ML-r²SCAN predicts that BaAlTaO5 (space group C2/c) has a hole polaron coupling constant (Froehlich alpha) of 5.4. ML-r²SCAN gives Cd4KO12V3 (space group Cc, monoclinic) a hole polaron coupling constant (Froehlich alpha) of 5.8. ML-r²SCAN gives Cu3S3Y (space group P-31m, trigonal) a hole polaron coupling constant (Froehlich alpha) of 0.74. ML-r²SCAN+rVV10 and r²SCAN predicts that BLaS3 (space group P1, triclinic) has a hole polaron coupling constant (Froehlich alpha) of 2.73. ML-r²SCAN gives S5Si2Sr (space group C2/c, monoclinic) a hole polaron coupling constant (Froehlich alpha) of 3.2. ML-r²SCAN+rVV10 and r²SCAN gives GeO4Sc2SiTe2 (space group I4mm, tetragonal) a hole polaron coupling constant (Froehlich alpha) of 1.17. ML-r²SCAN predicts that AsCuO4Pb (space group P-1, triclinic) has a hole polaron coupling constant (Froehlich alpha) of 7.0. ML-r²SCAN gives Ag2MoO4 (space group Fddd) a hole polaron coupling constant (Froehlich alpha) of 3.9. ML-r²SCAN+rVV10 and r²SCAN predicts that Br4CaNa2 (space group Pnma, orthorhombic) has a hole polaron coupling constant (Froehlich alpha) of 6.8. ML-r²SCAN predicts that Al10BiCMgO19 (space group R3m, rhombohedral) has a hole polaron coupling constant (Froehlich alpha) of 7.4. ML-r²SCAN+rVV10 and r²SCAN predicts that YOF (yttrium oxide fluoride) (space group Pbca, orthorhombic) has a hole polaron coupling constant (Froehlich alpha) of 6.0. ML-r²SCAN predicts that Sr3Al3N5 (space group P-1) has a hole polaron coupling constant (Froehlich alpha) of 3.5. ML-r²SCAN gives Ba5Ge2Li3N7 (space group C2/c, monoclinic) a hole polaron coupling constant (Froehlich alpha) of 3.9. ML-r²SCAN predicts that AlAs3Mg3 (space group P63/mmc, hexagonal) has a hole polaron coupling constant (Froehlich alpha) of 1.00. ML-r²SCAN+rVV10 and r²SCAN gives As2BaMg2 (space group P-3m1, trigonal) a hole polaron coupling constant (Froehlich alpha) of 0.95. ML-r²SCAN gives F3NaO8Pr2Te2 (space group C2/c, monoclinic) a hole polaron coupling constant (Froehlich alpha) of 9.1. ML-r²SCAN+rVV10 and r²SCAN predicts that CoCuS6 (space group Amm2, orthorhombic) has a hole polaron coupling constant (Froehlich alpha) of 0.211. ML-r²SCAN predicts that CdInN3O6 (space group R3, rhombohedral) has a hole polaron coupling constant (Froehlich alpha) of 6.1. ML-r²SCAN+rVV10 and r²SCAN predicts that Ba2InS5Sb (space group Cmc21, orthorhombic) has a hole polaron coupling constant (Froehlich alpha) of 2.49. ML-r²SCAN predicts that I2MgN2 (space group C2/m, monoclinic) has a hole polaron coupling constant (Froehlich alpha) of 4.1. ML-r²SCAN predicts that MgZrO3 (magnesium zirconium trioxide) (space group Pnma, orthorhombic) has a hole polaron coupling constant (Froehlich alpha) of 3.9. ML-r²SCAN+rVV10 and r²SCAN predicts that Se4SrY2 (space group Pnma, orthorhombic) has a hole polaron coupling constant (Froehlich alpha) of 2.02. ML-r²SCAN+rVV10 and r²SCAN gives Sr2Sc2Ag2Se3S3 (space group P1) a hole polaron coupling constant (Froehlich alpha) of 1.46. ML-r²SCAN predicts that Nowotny–Juza lithium zinc nitride has a hole polaron coupling constant (Froehlich alpha) of 1.02.